Estimates, from a fitted model

For each compound: ML-estimated Debye characteristic temperature [kelvins]; ML-estimated mean atomic volume [Å³/atom]
Y2Si8.7Sn0.3B36C | 892 10.36
LaIrSn5 | 227 24.8
AgAs2 | 215 20.9
Rb2TlYb3 | 107 44.5
RbAg3O2 | 152 21.2
EuAl2Pd2 | 232 19.28
ZrNi2Cd (#139) | 307 15.38
BaNiS3 | 268 21.6
Ba2YNi0.3Zn2.7O6.85 | 373 14.39
LuCu4Te | 226 16.46
CaSn12Os4 | 257 21.9
DyP2Ir2 | 282 16.08
Sr2Cu0.98Ni0.02O3 | 439 14.50
K2Ni3As3 | 217 21.4
Ba2Cu2Ni(TiO)2 | 265 18.18
MgAl0.3Pt4.7Ge (#123) | 264 15.25
CoGd2.83Mg2.17 | 218 25.4
Pb0.7Sn0.5Se0.5Te0.3 | 159 29.8
Cs2MnTeI4F3 | 117 33.9
MnB6 | 1155 7.26
Na3CrBr6 (P-31c) | 164 28.5
TbFe4B | 416 13.04
V0.82Sc0.18 (Im-3m) | 315 15.74
TbW6S8 | 292 18.05
YbPd2 | 213 17.73
YCu2Sn2 | 266 20.0
Sr2Co2GeAs2O2 | 274 16.99
BaMgAg2Sb2 | 225 26.5
La0.1Ce0.9As2Ru1.72 | 303 18.49
Nb0.7Sb0.3 (Im-3m) | 306 18.93
LaNi2Ge1.84As0.16 (#139) | 307 17.23
Sr2CuTe0.7Mo0.3O6 | 407 12.50